formula & space group & functional & reflectivity at the dip wavelength [%] \\
\hline
Sc$_5$GaCo$_4$ & No. 123 & ML-DFT (r2SCAN) & 43.8 \\
Y$_5$In$_5$Ga$_3$Ge$_5$P$_2$ & No. 123 & ML-DFT (r2SCAN) & 60.7 \\
LiSc2Os & Fm-3m & ML-DFT (r2SCAN) & 44.3 \\
Sc4Pd2Pt & R-3m & ML-DFT (r2SCAN) & 28.2 \\
BaSrGaAg & P4mm & ML-DFT (r2SCAN) & 46.0 \\
Pd$_3$In$_2$Sn & No. 164 & ML-DFT (r2SCAN) & 45.7 \\
Ca3Ge3Si2 & Cmcm & ML-DFT (r2SCAN) & 38.4 \\
Zr2IrGa8 & P4/mmm & ML-DFT (r2SCAN) & 51.0 \\
Ti3RhCu & Pm-3m & ML-DFT (r2SCAN) & 44.2 \\
BaV$_4$Sb$_{12}$ & No. 204 & ML-DFT (r2SCAN) & 51.8 \\
Y2AgMg3Al4 & P-4m2 & ML-DFT (r2SCAN) & 53.5 \\
BaIn$_6$Al$_4$ & No. 187 & ML-DFT (r2SCAN) & 75.0 \\
Ca$_4$Y$_2$Zn$_2$Cu$_3$Si & No. 107 & ML-r2SCAN+rVV10 & 43.3 \\
Sc4AlRhIr2 & R-3m & ML-DFT (r2SCAN) & 32.3 \\
Zr$_2$Co$_6$Sn$_4$Pd$_{12}$Pt$_3$ & No. 189 & ML-DFT (r2SCAN) & 53.7 \\
MnNb$_9$Mo$_2$ & No. 44 & ML-DFT (r2SCAN) & 55.9 \\
La$_3$Ti$_3$Al$_7$In$_6$Ge$_5$ & No. 12 & ML-DFT (r2SCAN) & 54.1 \\
Sc$_5$CBi$_2$N & No. 123 & ML-DFT (r2SCAN) & 32.5 \\
Ni$_2$HgCd & No. 216 & ML-DFT (r2SCAN) & 41.9 \\
Ca$_2$GaAs$_2$ & No. 194 & ML-r2SCAN+rVV10 & 30.0 \\
Ti$_4$Ir$_3$Pd & No. 51 & ML-DFT (r2SCAN) & 49.0 \\
Zr$_3$Mg$_4$Ge$_4$ & No. 71 & ML-DFT (r2SCAN) & 44.6 \\
Pd$_2$S & No. 74 & ML-r2SCAN+rVV10 & 44.0 \\
Yb$_5$Si$_3$C & No. 193 & ML-DFT (r2SCAN) & 40.1 \\
Ti$_6$VPd$_5$ & No. 8 & ML-DFT (r2SCAN) & 46.3 \\
CaBi$_3$Y$_2$Se$_6$ & No. 12 & ML-r2SCAN+rVV10 & 25.1 \\
Ac$_5$GeTe$_5$ & No. 12 & ML-r2SCAN+rVV10 & 22.7 \\
Cr$_2$P & No. 139 & ML-DFT (r2SCAN) & 45.6 \\
Ba$_5$La$_3$S$_8$ & No. 166 & ML-DFT (r2SCAN) & 2.7 \\
RhGaCu & No. 107 & ML-DFT (r2SCAN) & 43.0 \\
Zr$_3$Co$_2$Cu & No. 123 & ML-DFT (r2SCAN) & 42.6 \\
Sc5CaCo6 & Immm & ML-DFT (r2SCAN) & 45.0 \\